Values estimated by a neural network for materials that may not exist.

ML-r2SCAN and r2SCAN+rVV10 run on trigonal Ca3TeSe2 (P-3m1, #164) finished: static k value = 11.0
ML-DFT (r2SCAN) run on tetragonal Pd6Ni2InZn2Ba8 (I4mm, #107) (remark: without LO-TO splitting) finished: maximum zone-center phonon frequency (no LO-TO splitting) = 210 cm-1